Estimated by a model fitted to DFT

formula; method; remark; work of separation W_sep [J/m2]
Cmcm Pd3S(110) on Fm-3m KBr(110); surrogate r2SCAN+rVV10; this method failed a lab check: work of separation; 0.81
W(110) [Pm-3n]/cubic YB6(110) interface; surrogate r2SCAN+rVV10; -; 4.7
Pnma Ru2Si(001) on I4/mmm In(001); surrogate r2SCAN+rVV10; -; 2.42
cubic YAg(110)/cubic NaCl(100) interface; surrogate r2SCAN+rVV10; this method failed a lab check: work of separation; 0.41
I4/mmm Ba2HfS4(110) on R-3m NaScO2(0001); surrogate r2SCAN+rVV10; -; 0.46
Pm-3m LaPb3(110) on P42/mnm TaO2(100); surrogate r2SCAN+rVV10; -; 0.99
cubic TiIr3(111)/cubic MgAu(111) interface; surrogate r2SCAN+rVV10; -; 2.83
hexagonal InGaO3(11-20)/cubic CsBr(100) interface; surrogate r2SCAN+rVV10; -; 0.5
cubic Cu(110)/rhombohedral RbTbSe2(10-14) interface; surrogate r2SCAN+rVV10; this method failed a lab check: work of separation; 0.97
orthorhombic PtGe(001)/cubic LaMg3(100) interface; surrogate r2SCAN+rVV10; -; 2.69
hexagonal Ti3Al(10-10)/orthorhombic CaCl2(100) interface; surrogate r2SCAN+rVV10; this method failed a lab check: work of separation; 0.86
Fm-3m ZrN(100) on P6/mmm TiB2(10-11); surrogate r2SCAN+rVV10; -; 2.27
rhombohedral Ni3S2(10-11)/hexagonal HfB2(0001) interface; surrogate r2SCAN+rVV10; -; 3.93
tetragonal WB(112)/cubic ScAuSn(100) interface; surrogate r2SCAN+rVV10; this method failed a lab check: work of separation; 2.57
P63/mmc Ru(0001) on Cmcm YSi(010); surrogate r2SCAN+rVV10; -; 2.98
orthorhombic Cu3Ge(001)/rhombohedral Bi2GeTe4(0001) interface; surrogate r2SCAN+rVV10; this method failed a lab check: work of separation; 0.76
trigonal Co2AlSi2(0001)/cubic Ag2MoO4(111) interface; surrogate r2SCAN+rVV10; this method failed a lab check: work of separation; 1.28
Os(0001)/LaAlO3(10−14) interface; surrogate r2SCAN+rVV10; this method failed a lab check: a work of adhesion's change between two substrates; 1.54
orthorhombic Ag3Sn(100)/rhombohedral Ga3PO7(11-20) interface; surrogate r2SCAN+rVV10; this method failed a lab check: work of separation; 1.59
P63/mmc Mg(10-11) on Fm-3m Cu(111); surrogate r2SCAN+rVV10; -; 2.32
cubic PbTiO3(100)/cubic AlP(100) interface; surrogate r2SCAN+rVV10; -; 1.97
cubic TiTc(110)/rhombohedral RbPrSe2(10-14) interface; surrogate r2SCAN+rVV10; this method failed a lab check: work of separation; 1.58
Ru(0001)/AlN(10−10) interface; surrogate r2SCAN+rVV10; this method failed its lab check; 2.7
cubic V3Sn(111)/trigonal Ge2As2Te5(0001) interface; surrogate r2SCAN+rVV10; this method failed a lab check: work of separation; 2.55